Compound & Symmetry & Method & Remark & Result \\
\hline
amorphous Ti-N-Y-Zr (26 at.% N, 8 at.% Y and 7 at.% Zr, balance Ti) & - & ML-r2SCAN meta-GGA & a learned potential made the glass & formation energy E_f -0.8 eV per atom \\
MgSi(BO3)2 & Fdd2 & ML-r2SCAN+U & - & estimated E_gap 6.2 eV \\